compound & space group & method & modulus of rigidity [GPa] \\
\hline
triclinic CsHKPZn & P1, triclinic & ML-DFT-r2SCAN & 9.3 \\
NaLiHoTmO4 & R-3m & ML-DFT-r2SCAN & 56 \\
tetragonal AsCu2O4 & I4_1/amd, tetragonal & ML-r2SCAN+U & 33.7 \\
hexagonal Ni2Pm3Zr & P6/mmm, hexagonal & ML-DFT-r2SCAN & 24.4 \\
tetragonal GeIr9Ti5 & P4/mmm, tetragonal & ML-DFT-r2SCAN & 130 \\
trigonal ordered Rb1.5Na0.5MoO4 & P-3m1, trigonal & ML-DFT-r2SCAN & 15.3 \\
ZrCoGe & P4/nmm & ML-DFT-r2SCAN & 84 \\
orthorhombic CoLu2Zn4 & Fmm2, orthorhombic & ML-DFT-r2SCAN & 39.1 \\
Sr2RhGa3Al4 & P-421m & ML-DFT-r2SCAN & 36.9 \\
tetragonal CoNi2Pd & P4/mmm, tetragonal & ML-DFT-r2SCAN & 86 \\
orthorhombic HfN3Zr2 & Immm, orthorhombic & ML-DFT-PBEsol & 166 \\
orthorhombic AuPd6Zn5 & Immm, orthorhombic & ML-DFT-r2SCAN & 54 \\
orthorhombic As2Ba4Se & Pbam, orthorhombic & ML-DFT-r2SCAN & 13.6 \\
monoclinic As2Be2MnO10Si2 & C2/m, monoclinic & ML-r2SCAN+U & 45.0 \\
monoclinic HoNO4 & C2/c, monoclinic & ML-DFT-r2SCAN & 48.6 \\
orthorhombic Ba3BiIn & Fmmm, orthorhombic & ML-DFT-r2SCAN & 11.1 \\
Ga2BiZn & P-4m2 & ML-r2SCAN+rVV10 & 16.5 \\
monoclinic IrO5Sb & Cc, monoclinic & ML-DFT-r2SCAN & 84 \\
tetragonal Sb9V6Zr2 & P4/nmm, tetragonal & ML-DFT-PBEsol & 67 \\
hexagonal GaNiZr & P-62m, hexagonal & ML-DFT-r2SCAN & 82 \\
hexagonal LaPtSe & P6_3/mmc, hexagonal & ML-DFT-r2SCAN & 30.2 \\
Zn6Cd2GaAgSe10 & P-1 & ML-r2SCAN+rVV10 & 21.5 \\
monoclinic ordered Mg0.7Zn0.3O & Pm, monoclinic & ML-DFT-r2SCAN & 75 \\
hexagonal C2GeZr3 & P6_3/mmc, hexagonal & ML-DFT-r2SCAN & 117 \\